Learned estimates of DFT results for materials that may not exist (not simulated directly):

Crystal & Space group & Functional & Remark & Result \\
\hline
junction between InₓAl₁₋ₓP (x = 0.625) and Al₀.₅Ga₀.₅P₀.₂₅Sb₀.₇₅ on a (001) InP substrate & - & ML-HSE06 + SOC & this method failed a lab check & conduction band offset Ec(Al₀.₅Ga₀.₅P₀.₂₅Sb₀.₇₅) − Ec(In₀.₆₂₅Al₀.₃₇₅P) 0.19 eV \\
monoclinic B2 O10 Rb2 S1 U1 & P2₁/c, No. 14 & ML-r²SCAN+rVV10 & - & hole mass 12.8 mₑ \\